Estimates, from a fitted model

Columns: ML-estimated thermal conductivity [W/(m K)]; ML-estimated atomic volume [Å³]; ML-estimated coefficient of thermal expansion [10⁻⁶ K⁻¹]
BeAl1.977Mo0.023O4 = 29.5 8.15 7.3
Eu2Si2O7 = 4.99 12.97 5.9
Al0.84Ga0.16N = 23.7 10.60 4.2
KSbO2 = 2.01 19.14 23.7
RbBi3S2 = 2.12 31.5 25.0
Pt2Bi2Sr3O10 = 1.71 14.43 10.6
Ti5Ga1.22C1.78 = 19.7 13.94 8.3
CeCo4Sb12 = 2.86 22.4 11.3
BiRbTe2 (Fm-3m, cubic) = 0.65 38.0 22.6
Si2Na6S7 = 1.41 22.4 25.7
MnBi2O4 = 1.99 16.09 9.3
CdS0.2Te0.8 = 1.86 31.5 5.2
Ti2SrN5 = 5.3 12.40 9.9
BeRbAsS3 = 1.17 24.5 25.6
B3Cs3I6Sb2 = 0.65 39.1 30.9
Tc2Eu2O7 = 4.53 12.26 7.6
BeAl1.97Cr0.03O4 (Pnma, orthorhombic) = 26.9 8.17 7.4
GdHSeO5 = 1.72 12.33 13.1
Co4CeP12 = 13.2 14.19 7.9
Te0.9Se0.1 = 1.25 32.7 26.1
Ba3Ge2Se7 = 0.78 30.5 14.5
CoCaP = 5.9 17.54 13.4
Co2B0.25S0.75 = 2.73 11.33 13.6
CuGa2S4 = 3.14 19.81 9.4
Pb4Nd2O7 = 1.75 18.35 14.4
PtZnO3 = 8.4 10.66 7.8
SnSbIr = 8.5 21.6 8.3
Li0.63Ag0.37InSe2 = 1.21 26.1 9.0
Be0.99Cd0.01S = 62 14.52 6.7
ordered GaSb0.125P0.875 = 19.4 21.2 5.2
CrAs2 = 6.4 16.08 11.8
Ba5Te4 = 0.84 40.9 19.7